ML estimates for real and hypothetical materials (not calculations)

ML-r2SCAN+rVV10 gives orthorhombic Y₅TiInTe₄ (Fmmm, no. 69) a reflectance (633 nm) of 37.6 %.
ML-r2SCAN and HSE06 gives tetragonal AgC₂O₄ (I4̄2d, no. 122) an elastic constant (C13) of 29 GPa.
ML-r2SCAN+rVV10 shifted to the HSE06 gap predicts that BaCa2Se3 (P-3m1) has a Abbe number of 12.9.
ML-r2SCAN+rVV10 gives rhombohedral Cs₂InBi (R3m, no. 160) a distance to the next valence band of 0.406 eV.
ML-PBEsol gives orthorhombic BaZr₂Ta₆RuO₂₂ (P2₁2₁2, no. 18) a net magnetic moment of 0.002 μB/atom.
ML-r2SCAN gives Ba2MgC6O6N6 (R-3) (at 300 K) a median free path (heat carriers) of 32.5 nm.
ML-r2SCAN+rVV10 shifted to the HSE06 gap predicts that tetragonal KSr₄Bi₃O (I4/mcm, no. 140) has an efficiency of an ideal solar cell 0.5 μm thick by direct absorption of 22.7 %.
ML-r2SCAN predicts that rhombohedral BaSc₂Rh₄Al (R3̄m, no. 166) has an interband ε2 (0.75 eV) of 51.1.